Approximate values from a learned model for known or invented materials (not calculations)

| crystal | space group | case | functional | remark | (0/+) defect level above the top of the valence band [eV] |
|---|---|---|---|---|---|
| RbYS2 | R-3m | Br on S's site | ML-r²SCAN+rVV10 with HSE06 band edges | further charges may be stable | 3.19 |
| CaYCuTeSe₂ | #63 | Mg on the Cu site | ML-DD-RSH-CAM | further charges may be stable | 1.71 |
| SnZr₃O₈ | #2 | F on the O site | ML-HSE06 hybrid DFT | further charges may be stable | 4.42 |
| MgHgCd₂Se₄ | #121 | Ho on the Hg site | ML-r²SCAN+rVV10 with HSE06 band edges | further charges may be stable; 4f levels left out | 1.60 |
| Ac₄Be₃O₉ | #156 | Ba on the Be site | ML-HSE06 hybrid DFT | further charges may be stable | 1.00 |
| Ge(SnO3)2 | Pa-3 | interstitial O | ML-r²SCAN with HSE06 band edges | further charges may be stable | 1.16 |
| HgCdTe₂ | #31 | La on the Hg site | ML-r²SCAN+rVV10 with HSE06 band edges | further charges may be stable | 0.68 |
| NaSi₂P₃ | #36 | P antisite on the Na site | ML-DD-RSH-CAM | further charges may be stable | 1.04 |
| hafnium disulfide | #166 | Nb on the Hf site | ML-r²SCAN+rVV10 with HSE06 band edges | further charges may be stable | 1.02 |
| Mg₃SeS₂ | #71 | Cl on the S site | ML-HSE06 hybrid DFT | further charges may be stable | 3.23 |
| In₄B₆O₁₅ | #146 | Sn on the In site | ML-r²SCAN with HSE06 band edges | further charges may be stable | 4.09 |
| Rb₂LiAlH₆ | #166 | native Li interstitial | ML-r²SCAN with HSE06 band edges | further charges may be stable | 3.52 |
| C₇H₅AgN₄ | #14 | N vacancy | ML-HSE06 hybrid DFT | further charges may be stable | 1.54 |
| Ta₉VO₂₅ | #82 | N on the O site | ML-HSE06 hybrid DFT | further charges may be stable | 1.05 |
| Pb₃GeO₅ | #4 | vanadium on the Ge site | ML-HSE06 hybrid DFT | further charges may be stable | 2.39 |
| CdGa2GeAs4 | Pmn21 | La on Ga's site | ML-HSE06 hybrid DFT | further charges may be stable | 0.01 |